AlAs(001)–LaIr5 interface by ML-r²SCAN with HSE06 band edges (remark: this method failed a lab check) → n-type Schottky barrier height 0.71 eV
Ge(110)–Mo3P interface by ML-r²SCAN with HSE06 band edges (remark: this method failed a lab check) → n-type Schottky barrier height 0.59 eV
InGaP2(110)–TiRu interface by ML-r²SCAN with HSE06 band edges (remark: this method failed a lab check) → n-type Schottky barrier height 0.74 eV
GaN(10-10)–YGa2 interface by ML-r²SCAN with HSE06 band edges (remark: this method failed a lab check) → n-type Schottky barrier height 0.89 eV
Pd on Ge(001) by ML-r²SCAN with HSE06 band edges (remark: this method failed a lab check) → n-type Schottky barrier height 0.63 eV
Ge(111)–ErH2 interface by ML-r²SCAN with HSE06 band edges (remark: this method failed a lab check; 4f levels left out) → n-type Schottky barrier height 0.39 eV
Pt3Ga on BeTe(110) by ML-r²SCAN with HSE06 band edges (remark: this method failed a lab check) → n-type Schottky barrier height 1.82 eV
Si(111)–CuAl interface, with N segregation by ML-r²SCAN with HSE06 band edges (remark: this method failed a lab check) → n-type Schottky barrier height 0.54 eV
GaN(000-1)–Hf2Au interface by ML-r²SCAN with HSE06 band edges (remark: this method failed a lab check) → n-type Schottky barrier height 0.43 eV
InGaAs2(001)–CaGe interface by ML-r²SCAN with HSE06 band edges (remark: this method failed a lab check) → n-type Schottky barrier height -0.43 eV
AlGaSb2(110)–PtIn2 interface by ML-r²SCAN with HSE06 band edges (remark: this method failed a lab check) → n-type Schottky barrier height 0.50 eV
ScCo on 6H-SiC(0001) by ML-r²SCAN with HSE06 band edges (remark: this method failed a lab check) → n-type Schottky barrier height 1.00 eV
AlGaAs2(110)–LaSe interface by ML-r²SCAN with HSE06 band edges (remark: this method failed a lab check) → n-type Schottky barrier height 1.03 eV
WNi4 on ZnO(10-10) by ML-r²SCAN with HSE06 band edges (remark: this method failed a lab check) → n-type Schottky barrier height 0.05 eV
AlAs(110)–WRh3 interface by ML-r²SCAN with HSE06 band edges (remark: this method failed a lab check) → n-type Schottky barrier height 0.84 eV
β-Ga2O3(001)–Rh interface by ML-r²SCAN with HSE06 band edges (remark: this method failed a lab check) → n-type Schottky barrier height 1.24 eV
GaN(10-10)–V3Rh interface by ML-r²SCAN with HSE06 band edges (remark: this method failed a lab check) → n-type Schottky barrier height 0.72 eV
AlGaN2(0001)–Ni2Si interface by ML-r²SCAN with HSE06 band edges (remark: this method failed a lab check) → n-type Schottky barrier height 1.95 eV
4H-SiC(000-1)–Au5Sn interface by ML-r²SCAN with HSE06 band edges (remark: this method failed a lab check) → n-type Schottky barrier height 1.24 eV
InAlAs2(001)–CaAu5 interface by ML-r²SCAN with HSE06 band edges (remark: this method failed a lab check) → n-type Schottky barrier height 0.42 eV
AlGaN2(10-10)–LaSi interface by ML-r²SCAN with HSE06 band edges (remark: this method failed a lab check) → n-type Schottky barrier height 1.74 eV
AlGaAs2(001)–YIr interface by ML-r²SCAN with HSE06 band edges (remark: this method failed a lab check) → n-type Schottky barrier height 0.62 eV
RuB2 on Ga2AsSb(110) by ML-r²SCAN with HSE06 band edges (remark: this method failed a lab check) → n-type Schottky barrier height 0.03 eV
Er5Si3 on Si(111), with segregated Bi by ML-r²SCAN with HSE06 band edges (remark: this method failed a lab check; 4f levels left out) → n-type Schottky barrier height 0.30 eV